Surrogate-model predictions

| Compound | Symmetry | System | Functional | Remark | Result |
|---|---|---|---|---|---|
| 4H-SiC | - | Te–Si complex (Te_C–Si_i) | surrogate HSE06 hybrid DFT | shallow levels aren't counted | transition level above valence band (0/-1) 3.08 eV |
| monoclinic HfO2 | No. 14 | Re–vacancy complex (Re_Hf–V_Hf) | surrogate HSE06 hybrid DFT | shallow levels aren't counted | transition level above valence band (-2/-3) 3.66 eV |